ML estimates (not first-principles results).

Compound  Symmetry  Functional  Hole effective mass mh* [m_e]
triclinic Rb₂Fe₂NiCl₆  P1̄  ML-r²SCAN+U+rVV10  14.5